## Cd12S3SeTe8 (Cm)
ML-r2SCAN meta-GGA results
high-frequency dielectric constant ε∞: 7.11

## β-Al2O3/β-Al0.25Ga1.75O3 on β-Al0.5Ga1.5O3(010)
an ML model of a dielectric-dependent hybrid + SOC results
remark: this method failed a lab check
conduction band offset ΔEc (positive if lower in β-Al2O3): -1.82 eV

## Sc3Te6Tl (P21/m), (30-1) slab
ML-r²SCAN+rVV10 results
valence band maximum below the vacuum level: 5.08 eV

## Al8Cu4Lu (I4/mmm), (107) slab
ML-r2SCAN meta-GGA results
WF: 4.28 eV

## EuGaH (Cmcm)
ML-r2SCAN meta-GGA results
estimated electronic band gap: 0.00 eV

## Na2O13Ti6 (C2/m), (010) slab, from the bulk band edges
ML-HSE06 hybrid DFT results
valence band maximum below the vacuum level: 7.71 eV

## Ga dissolved in Cu at 400 K
ML-r2SCAN meta-GGA results
free energy change per solute atom on segregation from the bulk to grain boundaries: -0.23 eV

## AlAs1−xPx (x = 0.0625)/AlAs1−xSbx (x = 0.1875) on a (110) Ge substrate
ML-HSE06 + SOC results
remark: this method failed a lab check
valence band offset ΔEv (positive if lower in AlAs0.8125Sb0.1875): -0.44 eV

## Ir2Ti (P6/mmm), iridium vacancy diffusion, path: the easiest
ML-r²SCAN on a learned potential's paths results
migration barrier: 2.14 eV

## Ga2Pd8Sr (Pna21)
ML-r2SCAN meta-GGA results
estimated electronic band gap: 0.00 eV

## Pm-3m TlCl(110) on top of P63mc AlN(11-20)
ML-r²SCAN+rVV10 results
remark: this method failed a lab check
work of separation W_sep: 0.83 J/m²

## Mn2Pd6B (P4/mmm)
ML-r2SCAN meta-GGA results
bulk modulus B0: 162 GPa

## Pmc21 ScAlN2(100) [wurtzite (11-20)] covered by Pm-3m YZn(110)
ML-r²SCAN+rVV10 with HSE06 band edges results
remark: this method failed a lab check
electron injection barrier: 1.63 eV

## CaSnO3(001)–Cd(0001) interface
ML-r²SCAN+rVV10 with HSE06 band edges results
electron injection barrier: 0.65 eV

## GaIn2Pd4Y (P-6m2)
ML-r2SCAN meta-GGA results
formation energy per atom: -0.73 eV/atom

## IrTe2 contact to 1L MoSSe (Se side down)
ML-r²SCAN+rVV10 with HSE06 band edges results
remark: this method failed a lab check
electron injection barrier: 1.16 eV

## monolayer WSi2N4 on TaN(100)
ML-r²SCAN+rVV10 with HSE06 band edges results
remark: this method failed a lab check
electron injection barrier: 0.09 eV

## C19H16FeOS (P1)
ML-r²SCAN+rVV10 results
hole effective mass: 23.6 mₑ

## As4Ca4Ga5NbV2 (Cm)
ML-r2SCAN meta-GGA results
plasma frequency: 1.86 eV

## Pmmn Ag3Sn(001) on Pnma LaBO3(101)
ML-r²SCAN+rVV10 results
remark: this method failed a lab check
work of separation W_sep: 0.67 J/m²

## amorphous C90Zn5N5 at 3.268 g/cm³
ML-r²SCAN+rVV10 results
remark: a learned potential made the glass
Young's modulus: 685 GPa

## Ca16Ge15O48N (P-1)
ML-r2SCAN meta-GGA results
high-frequency dielectric constant ε∞: 4.34

## BaxPb1−xTiO3 (x = 0.5)/PbTixGe1−xO3 (x = 0.75) on a (001) SrTiO3 substrate
an ML model of a dielectric-dependent hybrid + SOC results
remark: this method failed a lab check
valence band offset ΔEv (positive if lower in PbTi0.75Ge0.25O3): -0.10 eV

## AuF4Li (C2/c), tellurium on the fluorine site
ML-r²SCAN with HSE06 band edges results
remark: further charges may be stable
(+1/0) donor level above the valence band: 2.16 eV

## Ca3Co8P8Y (P4/mmm)
ML-r2SCAN meta-GGA results
formation energy per atom: -0.89 eV/atom

## CdLa2O4 (P-1)
ML-r²SCAN+U results
bulk modulus B0: 98 GPa

## La3Y6Sc2MnIn12 (P1)
ML-r2SCAN meta-GGA results
formation energy per atom: -0.56 eV/atom

## HfSi2(101)–Os(0001) interface
ML-r²SCAN+rVV10 results
remark: this method failed a lab check
work of separation W_sep: 4.28 J/m²

## CoIr (Pm-3m), Co and Ir on each other's sites, charge: 0
ML-r2SCAN meta-GGA results
formation energy of a close antisite pair: 0.27 eV

## SrO(001)–CuAu(101) interface
ML-r²SCAN+rVV10 with HSE06 band edges results
electron injection barrier: 2.77 eV

## Ta2Nb2CuGeMo2 (C2)
ML-r2SCAN meta-GGA results
estimated electronic band gap: 0.00 eV

## Mg2PtBi (P4/mmm), (001) surface
ML-r2SCAN meta-GGA results
γ_surf: 0.32 J/m²